Output of a DFT surrogate:

ML-DFT (PBEsol) predicts that Sr2Co4GaSi3 (space group P4mm) has a magnetization M of 0.001 μB per atom.
ML-r2SCAN meta-GGA gives GeNiPt (space group P$\bar{6}$2m) a magnetization M of 0.000 μB per atom.
ML-DFT (PBEsol) gives WAuAs (space group Pnma) a magnetization M of 0.000 μB per atom.
ML-r2SCAN meta-GGA gives In$_7$Rb (space group R$\bar{3}$m) a magnetization M of 0.000 μB per atom.
ML-r²SCAN+D4 predicts that ClOP (space group Pnma) has a magnetization M of 0.000 μB per atom.
ML-r2SCAN meta-GGA predicts that Ca2Cu5Ga5 (space group Pmmm) has a magnetization M of 0.000 μB per atom.
ML-HSEsol gives Sn12Ti11TcO35F (space group Fmm2) a magnetization M of 0.031 μB per atom.
ML-r2SCAN meta-GGA gives Eu$_8$In$_8$O$_{19}$ (space group Cm) a magnetization M of 1.385 μB per atom.